Calculated results with some random noise added

* bixbyite Y2O3, substitutional Hf on the Y site adjacent to substitutional Si on the Y site: approximate HSE06 energy of the -1/-2 transition above the valence band top 5.47 eV